Machine-learning estimates, not calculations

## monoclinic HfO$_2$, B on the Hf site paired with Si on the Hf site ($\mathrm{B_{Hf}}$–$\mathrm{Si_{Hf}}$)
ML-HSE06 results
remark: shallow levels aren't counted
(+2/+1) defect level above the top of the valence band: 0.5 eV